To the reader: each result here is what a machine-learned model estimates the named functional would give, not a calculation or measurement. Some random noise has been added.

System: an interface holding sulfur at a coverage of 0.89 ML between W (110) and B-terminated CuAl2-structured Mo2B (001) (remark: this method has passed no lab check, and failed one on pairs that react); functional: surrogate r2SCAN+rVV10; relaxed work of adhesion: 2.18 J/m².
Turning to a single zinc interstitial where Ti2N meets Si (100) (remark: an idealized interface), the surrogate r2SCAN meta-GGA minimum segregation energy (interface minus semiconductor interior, at the most favourable site) amounts to about -1.9 eV.
Turning to one silver atom in an interstitial position at the interface that Si (110) forms with HfRh3 (remark: an idealized interface), the surrogate r2SCAN meta-GGA segregation energy (dopant energy at the best interface site minus that inside the semiconductor) amounts to -3.0 eV.
When a defect pair of an indium substitutional on aluminum and an interstitial chromium atom (In_Al–Cr_i) in rhombohedral LaAlO3 is treated with surrogate HSE06 hybrid DFT, the binding energy (positive if they attract) (between neutral defects) is 0.8 eV.
Estimated binding energy (positive if they attract) (between neutral defects) for the Ni<sub>i</sub>-Na<sub>Ge</sub> associate in diamond-cubic germanium (surrogate HSE06 hybrid DFT): 3.2 eV.
Question: For a dopant-vacancy complex of composition S2NV in germanium, what is the total binding energy (energy released on assembling the neutral cluster from isolated neutral defects) in surrogate HSE06 hybrid DFT? Answer: 6.2 eV.
The surrogate r2SCAN+rVV10 result for the work of separation (relaxed, with the impurity staying on whichever surface gives the lower energy) of the interface between Au (001) and rutile-structured SnO2 (100) containing 7.7e14 atoms/cm² of oxygen (remark: this method failed a lab check: a work of adhesion's change between two substrates) is about 0.97 J/m².
This section concerns Cu (111) on lithium niobate-structured LiTaO3 (10-10) with 2.8e14 atoms/cm² of sulfur between them (remark: this method failed a lab check: a work of adhesion's change between two substrates), whose interfacial work of separation (both surfaces relaxed, impurity retained by the one that binds it more strongly) in surrogate r2SCAN+rVV10 is about 0.60 J/m².
For the (Cr_Ge + Ti_i) complex in diamond-cubic Ge, the Eb (positive = bound) for neutral defects at the surrogate HSE06 hybrid DFT level of theory is about 2.7 eV.
According to surrogate r2SCAN meta-GGA, the relaxed work of separation for an overlayer of Ag (001) on wurtzite-structured ZnO (10-10) with chlorine at a coverage of 0.17 ML at the buried interface (remark: not checked against measurements) equals 0.4 J/m².
Within surrogate r2SCAN+rVV10, the relaxed work of separation (cost per unit area of detaching the film, with the impurity on the more favourable face) for the W (110)-on-Mo-terminated CuAl2-structured Mo2B (001) interface carrying 0.44 ML of sulfur (remark: this method has passed no lab check, and failed one on pairs that react) comes to 2.06 J/m².
The surrogate r2SCAN meta-GGA functional places the interfacial work of separation for Ir (111) in contact with rock salt-structured TiN (110) across an interface containing hydrogen at 0.80 monolayer coverage (remark: not checked against measurements) at 1.6 J/m².
Going by surrogate HSE06 hybrid DFT, the association energy (energy released on pairing) for neutral pair from neutral constituents for the Ag-C pair (Ag_Zr–C_Zr) in ZrSiO4 (zirconium orthosilicate) (I41/amd, #141) should be 1.3 eV.
For a system consisting of the Au (111)/X2 oxyorthosilicate-structured Y2SiO5 (-111) boundary decorated with a sheet density of 4.0e14 carbon atoms per cm² (remark: this method failed a lab check: a work of adhesion's change between two substrates), the surrogate r2SCAN+rVV10 relaxed film-substrate work of separation is 0.5 J/m².
What does surrogate r2SCAN meta-GGA give for the segregation energy (minimum dopant energy over interface sites minus its energy within the semiconductor) of the hydrogen interstitial sitting between the Eu film and the SiGe (100) surface (remark: an idealized interface)? -3.07 eV.
Surrogate r2SCAN meta-GGA | an interface between LaRh3 (relaxed from COD 1539391) and Si (111) containing selenium on the Si sublattice (remark: an idealized interface) | best-site segregation energy (interface minus semiconductor interior) | -1.98 eV
In this work, the interface segregation energy for an interstitial aluminum atom placed at the Er-on-Si (111) interface (remark: an idealized interface) at the surrogate r2SCAN meta-GGA level is -3.6 eV.
